{"compound": "C4 F2 N8 Sr4 Zn1", "space_group": "P2₁/c, #14", "system": "temp. 300 K", "method": "ML-r2SCAN", "κ_lat [W m-1 K-1]": 1.32}
{"compound": "Mn1 N2 Zr1", "space_group": "I4₁/amd, #141", "method": "ML-r2SCAN", "imaginary part of the interband dielectric function at 1.5 eV": 4.17}
{"compound": "Mg1 Rh3 Ti8 W21", "space_group": "P4/mmm, #123", "method": "ML-r2SCAN", "E_coh per atom [eV per atom]": 6.95}
{"compound": "film of As(0001) (R3̄m) on TmNiSb(110) (F4̄3m), fit 2", "method": "ML-r2SCAN+rVV10", "shortest nearest-neighbour distance across the interface [Å]": 2.36}